Estimates for ideal, clean interfaces

| Compound | Functional | Remark | Work of separation [J/m^2] |
|---|---|---|---|
| cubic yttrium nitride (100)/monoclinic yttrium niobate (010) | ML-predicted r2SCAN+rVV10 | - | 0.66 |
| orthorhombic chromium monoboride (021)/zircon-type hafnium silicate (110) | ML-predicted r2SCAN+rVV10 | this method failed a lab check: work of separation | 2.04 |
| hexagonal Nb3Te4(10-10)/ferroelectric orthorhombic zirconia(100) | ML-predicted r2SCAN+rVV10 | this method failed a lab check: work of separation | 1.19 |
| rhombohedral trinickel diselenide (01-12)/hexagonal cobalt(0001) | ML-predicted r2SCAN+rVV10 | - | 2.06 |
| Pnma PtGe(101) on F-43m GaP(110) | ML-predicted r2SCAN+rVV10 | this method failed a lab check: work of separation | 1.56 |
| cubic dysprosium dihydride (110)/orthorhombic copper germanium telluride (010) | ML-predicted r2SCAN+rVV10 | - | 1.29 |
| tetragonal AgYTe2(001)/tetragonal Sr4As2O(001) | ML-predicted r2SCAN+rVV10 | - | 0.67 |
| cubic cadmium telluride (100)/cubic chromium nitride (100) | ML-predicted r2SCAN+rVV10 | - | 0.67 |
| tetragonal Y2BiO2(101)/cubic silicon(111) | ML-predicted r2SCAN+rVV10 | this method failed a lab check: work of separation | 2.03 |
| Pnma NdGaO3(100) on Cmc21 ZrGeTe4(010) | ML-predicted r2SCAN+rVV10 | - | 0.45 |
| hexagonal beryllium(0001)/monoclinic Nb6C5(11-1) | ML-predicted r2SCAN+rVV10 | - | 3.29 |
| CoAl(110) on VN(001) (rock salt structure) | ML-predicted r2SCAN+rVV10 | this method has passed no lab check, and failed one on pairs that react | 1.98 |